Machine-learning estimates for materials that may not exist

When BaLaAl₃O₇ (space group P2₁) is calculated with ML-DFT-r2SCAN, the mean electron mass is 0.5 electron masses. When CuGeSiO₅ (space group P2₁/c) is calculated with ML-r2SCAN+U, the mean electron mass is 22 electron masses. We ran ML-DFT-r2SCAN on CaMg₁₀ZnP₈ (space group P2₁) and found that its mean electron mass is 0.5 electron masses. We ran ML-DFT-r2SCAN on Ca₁₆InV₁₅O₄₈ (space group P1̄) and found that its mean electron mass is 1.6 electron masses. We ran ML-r2SCAN+rVV10 on Cs₃SbTe₃Se (space group R3m) and found that its mean electron mass is 0.6 electron masses. We ran ML-DFT-r2SCAN on YLiSeS (space group Cmm2) and found that its mean electron mass is 0.5 electron masses. When CsPbVO₄ (space group P2₁/m) is calculated with ML-DFT-r2SCAN, the mean electron mass is 4 electron masses. When AgPN2 (space group I-42d) is calculated with ML-DFT-r2SCAN, the mean electron mass is 0.5 electron masses. We ran ML-DFT-r2SCAN on Rb₄Sr₂Se₃SO₁₆ (space group R3̄m) and found that its mean electron mass is 0.6 electron masses. We ran ML-DFT-r2SCAN on SrCd3F8 (space group Pm-3m) and found that its mean electron mass is 0.5 electron masses. We ran ML-r2SCAN+U on LiGdZnO₃ (space group Cmcm) and found that its mean electron mass is 0.5 electron masses. When Y₁₆Sc₇Ga₂Bi₇O₄₈ (space group P2₁2₁2₁) is calculated with ML-DFT-r2SCAN, the mean electron mass is 1.7 electron masses. When Ba₂Sr₂Y₂Fe₆O₁₃ (space group C2/c) is calculated with ML-DFT-r2SCAN, the mean electron mass is 1.4 electron masses. We ran ML-r2SCAN+rVV10 on Si₅H₁₀C₁₀Br₂O (space group P1̄) and found that its mean electron mass is 3 electron masses. We ran ML-r2SCAN+U on Ni₆OF₁₁ (space group Cm) and found that its mean electron mass is 16 electron masses. When Rb2CeS3 (space group C2/m) is calculated with ML-r2SCAN+rVV10, the mean electron mass is 45 electron masses. We ran ML-r2SCAN+U on Li₂NiP₂O₇ (space group P2₁) and found that its mean electron mass is 33 electron masses. We ran ML-DFT-r2SCAN on Cd₃P₆O₆N₈ (space group P3̄) and found that its mean electron mass is 0.6 electron masses. When BaS₉ (space group C2) is calculated with ML-DFT-r2SCAN, the mean electron mass is 1.3 electron masses. When PaCd4In4Se3S5 (space group P-1) is calculated with ML-DFT-r2SCAN, the mean electron mass is 0.6 electron masses. When Ca₂PbSe₃ (space group Immm) is calculated with ML-r2SCAN+rVV10, the mean electron mass is 0.3 electron masses. When Zn₄Lu₆O₁₂Te (space group I4̄3m) is calculated with ML-DFT-r2SCAN, the mean electron mass is 0.3 electron masses. When Sr3La2UN6 (space group C2/m) is calculated with ML-DFT-r2SCAN, the mean electron mass is 2.2 electron masses. When TiFe₃Ag₂S₃O₄ (space group C2/c) is calculated with ML-DFT-r2SCAN, the mean electron mass is 6 electron masses. We ran ML-r2SCAN+U on BaCo₄IrO₇ (space group P1) and found that its mean electron mass is 9 electron masses. When Se₇H₁₂ClO₆P (space group P1̄) is calculated with ML-r2SCAN+rVV10, the mean electron mass is 2.6 electron masses. We ran ML-DFT-r2SCAN on Y₂MgSnO₆ (space group R3) and found that its mean electron mass is 0.5 electron masses. We ran ML-DFT-r2SCAN on KBa₃BiTe₂ (space group Cc) and found that its mean electron mass is 0.5 electron masses. We ran ML-r2SCAN+U on MgInF₅ (space group P2₁/c) and found that its mean electron mass is 0.6 electron masses. We ran ML-r2SCAN+rVV10 on Cs₂LiRhCl₆ (space group P3̄m1) and found that its mean electron mass is 2.3 electron masses. We ran ML-r2SCAN+rVV10 on KDySc₃InHgSe₉ (space group P1̄) and found that its mean electron mass is 0.6 electron masses. We ran ML-r2SCAN+rVV10 on BaZn₄S₅ (space group P3m1) and found that its mean electron mass is 0.3 electron masses.